formula	symmetry	case	method	remark	result
Hf(0001)–W5Si3(101) interface	-	-	ML-r2SCAN+rVV10	this method failed a lab check	ideal work of separation 4.56 J/m^2
RbKIn2Te4	I422	-	ML-r²SCAN	-	high-frequency dielectric constant ε∞ (r2SCAN) 6.39
BaScAl2Ag5Ge3	R3m	-	ML-r²SCAN	-	formation energy -0.26 eV per atom
ThZnAsN	R-3m	-	ML-r²SCAN	-	high-frequency dielectric constant ε∞ (r2SCAN) 10.5
ScAgSe2	P2_1/c	-	ML-r2SCAN+rVV10	without LO-TO splitting	maximum zone-center phonon frequency (no LO-TO splitting) 262 cm⁻¹
Ni3Sn4(20-1)/NaCl(100)	-	-	ML-r2SCAN+rVV10 with HSE06 band edges	this method failed a lab check	electron injection barrier 2.74 eV
TiPd3In	P4/mmm	-	ML-r²SCAN	-	formation energy -0.61 eV per atom
ErAu2/AlGaN2(000-1) Schottky contact	-	-	ML-r²SCAN	-	interfacial energy γ 1.32 J/m^2
DyY3O6	Ia-3	-	ML-HSE06	-	formation energy -3.73 eV per atom
C26H28O2S4	P2_1	-	ML-r2SCAN+rVV10	-	predicted bandgap energy 3.05 eV
SnTe (331) surface	Fm-3m	-	ML-r²SCAN	-	S adsorption energy (r2SCAN) 0.39 eV
Ni5Rh3	Cmmm	neutral Ni vacancy, Ni-rich	ML-r²SCAN	-	formation energy E_f 1.49 eV
Cs2LiIrF6	Fmmm	-	ML-r²SCAN	-	shear modulus 15.8 GPa
HfVZn2	Pmn2_1	-	ML-r2SCAN+rVV10, from the Fermi surface	-	average plasma frequency 2.30 eV
Cs4La3YS8	R-3m	T = 300 K	ML-r2SCAN+rVV10	-	phonon thermal conductivity of the isotopically pure crystal 2.30 W m-1 K-1
Li4Ta9V3	P-1	v_V migration, path: the easiest	ML-r2SCAN on a learned potential's paths	-	migration barrier Em 1.44 eV
ZrC(100)/MoSSe monolayer (Se side down) junction	-	-	ML-r2SCAN+rVV10 with HSE06 band edges	this method failed a lab check	electron injection barrier 0.47 eV
HfScNiSbTe	Cm	-	ML-r2SCAN+rVV10	-	formation energy -0.89 eV per atom
Bi3Cd2Ta3O14 (11-20) surface	R-3m	-	ML-r²SCAN	-	surface energy per unit area 0.93 J/m^2
SrYNi2P2	P6_3/mmc	V_P migration, path: the easiest	ML-HSE06 on a learned potential's paths	-	migration barrier Em 1.94 eV
Na4TlBr5	Immm	-	ML-r2SCAN+rVV10	-	effective mass of a hole (m*h) 0.73 m0
amorphous HfO2 with a largely disordered Mg3Mo metal gate, interfacial oxygen 4.5 nm⁻²	-	-	ML-r²SCAN	a learned potential made the glass	work of separation with slabs frozen at the interface geometry 3.23 J/m^2
CaZrMn2As2Se3S3	P2_1/c	Zr-site vacancy	ML-r2SCAN with HSE06 band edges	further charges may be stable	transition level ε(0/-1) measured from the VBM 0.36 eV
Ge/Ge0.875Si0.125 heterostructure on Si0.5Ge0.5(001)	-	-	ML-HSE06 + SOC	this method failed a lab check	VBM of Ge relative to Si0.125Ge0.875 0.13 eV
NpSn2	Cmmm	(331) surface	ML-r²SCAN	-	work function Φ 3.75 eV
amorphous Sb23Si12Te65	-	-	ML-r2SCAN+rVV10	a learned potential made the glass	tensile modulus 18.7 GPa
double-layer LaGeI	-	-	ML-r2SCAN+rVV10	this method failed a lab check	W_sep 0.230 J/m^2
Zn7Sn	I4/mmm	-	ML-r²SCAN	-	unscreened plasma frequency 9.42 eV
KRb3S4Br4O8	P2_1	-	ML-r2SCAN+rVV10	-	effective mass of a hole (m*h) 9.6 m0
amorphous Hf47Ta36Ti17 oxide	-	-	ML-r2SCAN with HSE06's shift	a learned potential made the glass; this method failed a lab check	predicted E_Tauc 4.44 eV
Ag2GeBi2	C2/m	(113) surface	ML-r2SCAN+rVV10	-	work function Φ 4.28 eV
Tl(0001)–MoO2(−101) interface	-	-	ML-r2SCAN+rVV10	this method failed a lab check	ideal work of separation 0.63 J/m^2